Every entry in this file is a machine-learned estimate of what the listed functional would return, not a calculated or measured result. Some random noise has been added.

The value we adopt for the ML-predicted r2SCAN dopant segregation energy of the As_Si substitutional defect where Lu meets SiGe(001) (remark: an idealized interface) is about -1.71 eV.
The ML-predicted r2SCAN+rVV10 number for the relaxed interfacial work of separation of the Rh(111)/LiF(001) (rock salt structure) stack with B at a dose of 5.8e14 cm^-2 between the layers (remark: this method failed a lab check: a work of adhesion's change between two substrates) is about 0.8 J/m².
Our ML-predicted r2SCAN estimate of the solute segregation energy (energy with the dopant at its preferred interface site less that with it in the semiconductor) for a single As atom replacing Ge at the plane of contact between Ta and Ge(001) (remark: an idealized interface) is about -0.9 eV.
If you need the work of adhesion (energy per area to part the interface into relaxed surfaces, leaving the impurity where the energy is lower) for the Rh(001)/ScPO4(100) (zircon structure) boundary decorated with O at a coverage of 0.56 ML (remark: not checked against measurements), ML-predicted r2SCAN gives 0.48 J/m².
The bulk-to-interface transfer energy (dopant energy at the best interface site minus that in the semiconductor) that ML-predicted r2SCAN assigns to a single Hf interstitial at an interface site in the FeGe (FeSi type)/Ge(001) stack (remark: an idealized interface) is -3.5 eV.
Checked the ML-predicted r2SCAN+rVV10 relaxed separation work for RuAl(110) in contact with Y-ended YB2(11-21) (aluminium diboride structure) across an interface containing H at an areal density of 9.1 nm^-2 (remark: this method has passed no lab check, and failed one on pairs that react) and got about 2.40 J/m2.
The ML-predicted r2SCAN value of the segregation energy (energy change on moving the dopant from inside the semiconductor to its most stable interface site) for interstitial Al at the junction of RhGe and SiGe(110) (remark: an idealized interface) is -2.71 eV.
ML-predicted r2SCAN relaxed interfacial work of separation for Cr(110) on rock salt-type NaF(001) with 3.2 atoms/nm² of Cl between them (remark: not checked against measurements): about 0.2 J/m².
Note that the ML-predicted r2SCAN interfacial segregation energy (energy at the preferred interface site, taking the semiconductor interior as zero) for the As_Si substitutional defect at the Si(001) face beneath a layer of YCu5 (remark: an idealized interface) is about -1.0 eV.
What does ML-predicted HSE06 give for the overall cluster binding energy (all species neutral, positive when more stable than the fully separated parts) of a vacancy decorated with one B and three Sn on adjacent substitutional sites in Ge (Fd-3m)? about 1.69 eV.
For a film of Pt(111) on TiSi-ended Mn5Si3-type Ti5Si3(0001) with Cl at 6.3 atoms per nm² at the interface (remark: not checked against measurements), we find the ML-predicted r2SCAN interfacial work of separation to be 0.2 J/m².
For a pair of adjacent defects in zinc-blende ZnS comprising a vacant Zn site and interstitial Ti, ML-predicted HSE06 gives the binding energy (neutral pair relative to its separate neutral parts, positive if bound) as 6.2 eV.
The neutral binding energy (referenced to the two isolated neutral defects, positive if pairing is favoured) that ML-predicted HSE06 assigns to a defect pair in SiGe, ordered as zinc blende (the real alloy is random) with one W atom in place of a host Ge atom next to Au on the Ge sublattice is 0.3 eV.
For an interstitial Mn atom and one Ag atom in an interstitial position in adjacent positions in the silicon lattice, the pair stabilization energy (energy saved by combining two neutral defects into a neutral complex) expected from ML-predicted HSE06 is 1.4 eV.
The ML-predicted HSE06 value of the sequential binding energy (energy with which the preformed neutral cluster holds one further neutral interstitial) for the complex formed when the Li_i defect joins a monovacancy with two As substituted in its first shell in silicon is 2.1 eV.
